ML estimates (not calculations)

According to ML-DFT-HSE06, C18H34MnN4O14 (P-1, no. 2) (remark: without LO-TO splitting) has a highest Γ-point phonon frequency of 3559 cm⁻¹.

According to ML-DFT-r2SCAN, Hf8Ag3Au21 (P63/mmc) (remark: without LO-TO splitting) has a highest Γ-point phonon frequency of 181 cm⁻¹.

According to ML-r2SCAN+U, MgFe2IrO6 (R3, no. 146) (remark: without LO-TO splitting) has a highest Γ-point phonon frequency of 666 cm⁻¹.

According to ML-DFT-r2SCAN, Cd7In3Ga3P16 (Fdd2, no. 43) (remark: without LO-TO splitting) has a highest Γ-point phonon frequency of 432 cm⁻¹.

At the ML-r2SCAN+U level, CaTi2O4-type magnesium chromite (remark: without LO-TO splitting) shows a highest Γ-point phonon frequency of 714 cm⁻¹.

At the ML-r2SCAN+rVV10 level, BaMg10Al3Sn2Sb2 (R-3, no. 148) (remark: without LO-TO splitting) shows a highest Γ-point phonon frequency of 311 cm⁻¹.

According to ML-DFT-HSE06, SnSi3O8 (Ia-3) (remark: without LO-TO splitting) has a highest Γ-point phonon frequency of 1158 cm⁻¹.

According to ML-r2SCAN+U, SrBiFeHfS6 (R3, no. 146) (remark: without LO-TO splitting) has a highest Γ-point phonon frequency of 347 cm⁻¹.

At the ML-DFT-r2SCAN level, Rh2Al3 (I4/mmm, no. 139) (remark: without LO-TO splitting) shows a highest Γ-point phonon frequency of 400 cm⁻¹.

According to ML-DFT-r2SCAN, SrHf2BeTeC4O13 (C2/c) (remark: without LO-TO splitting) has a highest Γ-point phonon frequency of 1664 cm⁻¹.

According to ML-DFT-r2SCAN, Li3Ta3MoO12 (R3, no. 146) (remark: without LO-TO splitting) has a highest Γ-point phonon frequency of 950 cm⁻¹.

According to ML-DFT-r2SCAN, Sr4Sn2O (R3m, no. 160) (remark: without LO-TO splitting) has a highest Γ-point phonon frequency of 303 cm⁻¹.

At the ML-DFT-r2SCAN level, V7Cu3Pd3Se16 (Cc, no. 9) (remark: without LO-TO splitting) shows a highest Γ-point phonon frequency of 339 cm⁻¹.

According to ML-r2SCAN+U, TiAl48Cr8Ga8W7 (P42nm, no. 102) (remark: without LO-TO splitting) has a highest Γ-point phonon frequency of 444 cm⁻¹.

At the ML-DFT-r2SCAN level, Rb2W3O9(TeO3) (P31c, no. 159) (remark: without LO-TO splitting) shows a highest Γ-point phonon frequency of 983 cm⁻¹.

According to ML-DFT-r2SCAN, Sn2Ta2O9 (C2/c) (remark: without LO-TO splitting) has a highest Γ-point phonon frequency of 887 cm⁻¹.

At the ML-r2SCAN+rVV10 level, BaCaSb4S12 (P21) (remark: without LO-TO splitting) shows a highest Γ-point phonon frequency of 417 cm⁻¹.

According to ML-DFT-r2SCAN, Sr2Al2Se5 (C2/c, no. 15) (remark: without LO-TO splitting) has a highest Γ-point phonon frequency of 432 cm⁻¹.

At the ML-DFT-r2SCAN level, BaSc2S4 (Pnma, no. 62) (remark: without LO-TO splitting) shows a highest Γ-point phonon frequency of 367 cm⁻¹.

At the ML-DFT-r2SCAN level, Sr2NbFe2SbO10 (C2/c, no. 15) (remark: without LO-TO splitting) shows a highest Γ-point phonon frequency of 814 cm⁻¹.

At the ML-r2SCAN+rVV10 level, Hg2Cd3SeS4 (I-4m2, no. 119) (remark: without LO-TO splitting) shows a highest Γ-point phonon frequency of 288 cm⁻¹.

At the ML-PBEsol+U level, Sr5Gd4Al4IO20 (P-1, no. 2) (remark: without LO-TO splitting) shows a highest Γ-point phonon frequency of 768 cm⁻¹.

According to ML-r2SCAN+U, Ni12Os3PtO20 (R-3) (remark: without LO-TO splitting) has a highest Γ-point phonon frequency of 684 cm⁻¹.

At the ML-DFT-r2SCAN level, ordered GaSb0.125P0.875 (F-43m, no. 216) (remark: without LO-TO splitting) shows a highest Γ-point phonon frequency of 372 cm⁻¹.